formula & space group & method & states at the Fermi level [per eV per atom] \\
\hline
Ti$_3$Ag$_5$ & P4/mmm, No. 123 & ML-DFT-r2SCAN & 0.476 \\
Y$_6$Rh$_2$In & Immm, No. 71 & ML-DFT-r2SCAN & 0.78 \\
Ca$_3$NiAu$_2$ & Cmmm, No. 65 & ML-DFT-r2SCAN & 0.584 \\
Sr$_2$Pd$_6$LiB & R$\bar{3}$m, No. 166 & ML-DFT-r2SCAN & 0.195 \\
BaSn$_6$Bi$_2$ & C2/m, No. 12 & ML-r²SCAN+rVV10 & 0.312 \\
MgIn$_2$ & Pbam, No. 55 & ML-DFT-r2SCAN & 0.391 \\
YCrIn$_{15}$Au & P3m1, No. 156 & ML-DFT-r2SCAN & 0.422 \\
Mn$_2$BiAs & R3m, No. 160 & ML-DFT-r2SCAN & 0.414 \\
MnAg$_9$Sn$_2$ & P4/mmm, No. 123 & ML-DFT-r2SCAN & 0.307 \\
Ca6Fe6B2As3P & Pmc21 & ML-DFT-r2SCAN & 0.197 \\
La$_6$Cu$_9$As$_{14}$Rh$_3$ & P$\bar{4}$m2, No. 115 & ML-DFT-r2SCAN & 0.410 \\
ZrYAg$_2$Bi$_4$ & P4mm, No. 99 & ML-r²SCAN+rVV10 & 0.311 \\
Pd$_2$PtGa & P4/mmm, No. 123 & ML-DFT-r2SCAN & 0.83 \\
MgNiSb2 & P4/mmm & ML-DFT-r2SCAN & 0.467 \\
AlZn$_5$In$_2$ & Immm, No. 71 & ML-DFT-r2SCAN & 0.320 \\
CaAuBaAl$_2$ & I4mm, No. 107 & ML-DFT-r2SCAN & 0.609 \\